Hf$_{4}$Zr$_{3}$Ti$_{3}$Si$_{4}$Pt$_{7}$ [No. 123] was studied in ML-DFT-r2SCAN, where its imaginary part of the dielectric function at 633 nm equals 22. MgPd$_{9}$Ga$_{2}$ [No. 123] was studied in ML-DFT-r2SCAN, where its imaginary part of the dielectric function at 633 nm equals 28. FeCu$_{9}$Si$_{2}$ [No. 123] was studied in ML-DFT-r2SCAN, where its imaginary part of the dielectric function at 633 nm equals 18. Within ML-DFT-r2SCAN, CaZr$_{8}$Sc$_{3}$IrRh$_{3}$ [No. 71] is found to have an imaginary part of the dielectric function at 633 nm of 22. Ba2Cu2Zn3 [C2/m] was studied in ML-DFT-r2SCAN, where its imaginary part of the dielectric function at 633 nm equals 13. MgAg8Zn4 [I4/mmm] was studied in ML-DFT-r2SCAN, where its imaginary part of the dielectric function at 633 nm equals 11. Within ML-DFT-r2SCAN, Zr$_{2}$TiZn$_{3}$Rh$_{4}$W [No. 123] is found to have an imaginary part of the dielectric function at 633 nm of 23. Within ML-DFT-r2SCAN, Zr2Ti2ZnIr5 [I-4m2] is found to have an imaginary part of the dielectric function at 633 nm of 25. Ir$_{2}$Ge$_{3}$ [No. 167] was studied in ML-DFT-r2SCAN, where its imaginary part of the dielectric function at 633 nm equals 16. ordered Ba$_{0.5}$Ca$_{0.5}$Pd [No. 38] was studied in ML-DFT-r2SCAN, where its imaginary part of the dielectric function at 633 nm equals 12. Au6Zn2Si [R-3m] was studied in ML-DFT-r2SCAN, where its imaginary part of the dielectric function at 633 nm equals 16. MnNiPd$_{14}$ [No. 123] was studied in ML-DFT-r2SCAN, where its imaginary part of the dielectric function at 633 nm equals 19. Within ML-DFT-r2SCAN, Sc$_{5}$Rh$_{6}$In [No. 71] is found to have an imaginary part of the dielectric function at 633 nm of 12. Ac$_{3}$Fe$_{2}$Ir$_{21}$Pt [No. 107] was studied in ML-DFT-r2SCAN, where its imaginary part of the dielectric function at 633 nm equals 31. CoNiS$_{2}$ [No. 115] was studied in ML-r2SCAN+rVV10, where its imaginary part of the dielectric function at 633 nm equals 12. Within ML-DFT-r2SCAN, La2PtCuIn2 [Fmm2] is found to have an imaginary part of the dielectric function at 633 nm of 17. CsHf3SiAsIrPt [Cmcm] was studied in ML-DFT-r2SCAN, where its imaginary part of the dielectric function at 633 nm equals 12. TaRhGaSi [P4/nmm] was studied in ML-DFT-r2SCAN, where its imaginary part of the dielectric function at 633 nm equals 22. Within ML-DFT-r2SCAN, Pt$_{5}$Hg$_{19}$ [No. 87] is found to have an imaginary part of the dielectric function at 633 nm of 23. MgSn [No. 194] was studied in ML-DFT-r2SCAN, where its imaginary part of the dielectric function at 633 nm equals 24. Within ML-DFT-r2SCAN, Y$_{6}$CoIr [No. 26] is found to have an imaginary part of the dielectric function at 633 nm of 19. Within ML-DFT-r2SCAN, SrMgSn [Amm2] is found to have an imaginary part of the dielectric function at 633 nm of 28. Y$_{2}$Ge$_{5}$Ga$_{5}$ [No. 47] was studied in ML-DFT-r2SCAN, where its imaginary part of the dielectric function at 633 nm equals 33. Within ML-DFT-r2SCAN, SrNi2Al5 [Immm] is found to have an imaginary part of the dielectric function at 633 nm of 17.